crystal & space group & system & functional & result \\
\hline
tetragonal HgIn$_{2}$Te$_{4}$ & I$\bar{4}$, no. 82 & 300 K & ML-r2SCAN+rVV10 & median phonon lifetime (heat-carrying modes) 37.5 ps \\
orthorhombic dimagnesium silicate & Pnma, no. 62 & - & ML-r²SCAN & F$_{vib}$(100 K) 86.7 meV/atom \\